Surrogate-model predictions

bixbyite In2O3, defect pair of a Sn-for-In substitution and a Hf-for-In substitution (SnIn–HfIn) by ML-estimated HSE06 → pair binding energy ((Hf_In–Sn_In) (q = +2) from Hf_In (q = +1) + Sn_In (q = +1), energy released on pairing) -0.34 eV
zinc-blende CdTe (F-43m), As on Te's site next to Mn on Cd's site by surrogate HSE06 (remark: shallow levels aren't counted) → charge-state transition level (−1/0) referenced to the VBM 0.62 eV
monoclinic Ga2O3, defect pair of a Fe-for-Ga substitution and an Al-for-Ga substitution (FeGa–AlGa) by ML-HSE06 → pair binding energy ((Al_Ga–Fe_Ga) (q = 0) from Al_Ga (q = 0) + Fe_Ga (q = 0), energy released on pairing) 0 eV
m-ZrO2, defect pair of an interstitial Fe atom and an O vacancy (Fe_i–V_O) by ML-estimated HSE06 (remark: shallow levels aren't counted) → charge-state transition level (+1/+2) under the CBM 1.63 eV
monoclinic HfO2, defect pair of an O interstitial and an interstitial Be atom (O_i–Be_i) by surrogate HSE06 → pair binding energy ((Be_i–O_i) (q = +2) from Be_i (q = +2) + O_i (q = 0), energy released on pairing) 0.2 eV
c-BN, defect pair of an interstitial Li atom and a Ga-for-N substitution (Li_i–Ga_N) by ML-predicted HSE06 → pair binding energy (EF at the VBM, energy released on pairing) -0.7 eV
alpha-quartz SiO2 (P3_221, no. 154), defect pair of a Sn-for-Si substitution and a Ga-for-O substitution (SnSi–GaO) by estimated HSE06 → pair binding energy (EF at midgap, energy released on pairing) 1.43 eV
2H-WSe2 (P6_3/mmc, no. 194), defect pair of an interstitial Fe atom and a W vacancy (Fe_i–V_W) by estimated HSE06 → pair binding energy (neutral pair from neutral constituents, energy released on pairing) 2.89 eV
diamond cubic Si (Fd-3m), P on Si's site next to W on Si's site by ML-estimated HSE06 → pair binding energy (neutral pair from neutral constituents, energy released on pairing) 0.7 eV
α-GaN, defect pair of a W-for-Ga substitution and a Sn-for-Ga substitution (WGa–SnGa) by surrogate HSE06 (remark: shallow levels aren't counted) → charge-state transition level (+2/+3) referenced to the VBM 1.38 eV
HfSiO4 (I41/amd), B migration by the interstitial mechanism, zircon-type, charge +1 by estimated r²SCAN → migration barrier 1.15 eV
2H-WS2, defect pair of a W vacancy and a Cd-for-W substitution (VW–CdW) by ML-predicted HSE06 (remark: shallow levels aren't counted) → charge-state transition level (−1/0) referenced to the VBM 0.38 eV